triclinic Sr₂NCl in P1̄, #2 | ML-r2SCAN+rVV10 | predicted band gap 1.82 eV
monoclinic ordered Ba₀.₃₇₅Sr₀.₁₂₅Ca₀.₅H₂ in P2₁/m, #11 | ML-r²SCAN | predicted band gap 2.60 eV